{"compound": "PuAgCs2Br6", "space_group": "No. 164", "method": "ML-r²SCAN+rVV10", "electron effective mass [m0]": 19.7}
{"compound": "Sc2ZnS4", "space_group": "No. 123", "method": "ML-r²SCAN", "bulk resistivity at room temperature [μΩ·cm]": 42.8}
{"compound": "Sc (0001)/Hf-terminated SrHfO3 (010) (orthorhombic perovskite structure)", "method": "ML-r²SCAN+rVV10", "remark": "this method failed a lab check", "interfacial work of separation [J/m^2]": 2.09}
{"compound": "BiInGd2Cs4O8", "space_group": "No. 1", "method": "ML-HSE06", "predicted energy band gap [eV]": 3.61}